Surrogate-model predictions for real and hypothetical materials.

Calculations on a neutral tantalum vacancy (V_Ta) in orthorhombic TaCo2Y (space group No. 51) (Ta-rich) with ML-r2SCAN meta-GGA yield a formation energy E_f of 2.57 eV.
Calculations on one zinc and one iridium atom with their lattice sites swapped in tetragonal ZnIrMg4 (space group No. 140) (charge: 0) with ML-r2SCAN meta-GGA yield an E_f (close antisite pair) of 0.91 eV.